A fitted model's guesses (not simulated directly).

At the ML-DFT (r2SCAN) level, LaNiGe [I41md] shows an intrinsic resistivity at 300 K of 115 μΩ cm.
At the ML-PBEsol with spin–orbit coupling level, tetragonal NiCo2Si2 [P4/mbm, #127] shows an intrinsic resistivity at 300 K of 20.9 μΩ cm.
According to ML-DFT-PBEsol, monoclinic AlMg11Sr [C2/m, #12] has an intrinsic resistivity at 300 K of 13.6 μΩ cm.
According to ML-DFT (r2SCAN), cubic PtTeSe [P2_13, #198] has an intrinsic resistivity at 300 K of 48 μΩ cm.
At the ML-DFT (r2SCAN) level, Ti6CuPdPtPb [Cm] shows an intrinsic resistivity at 300 K of 85 μΩ cm.
According to ML-DFT (r2SCAN), orthorhombic Ga4AgCa [Cmcm, #63] has an intrinsic resistivity at 300 K of 24.8 μΩ cm.
According to ML-DFT (r2SCAN), monoclinic Co6Ge5 [C2/m, #12] has an intrinsic resistivity at 300 K of 55 μΩ cm.
At the ML-DFT (r2SCAN) level, ScNi2Mg [Fm-3m] shows an intrinsic resistivity at 300 K of 7.9 μΩ cm.